# Approximate values from a learned model for materials that may not exist (not first-principles results)

With ML-r²SCAN+rVV10, we obtain for Li3BiSe4 [I-42m] a shear modulus of elasticity of 9.3 GPa.
Calculations on CuSe2 [P-3m1] with ML-PBEsol + SOC yield a room-temperature resistivity of 27.4 μΩ cm.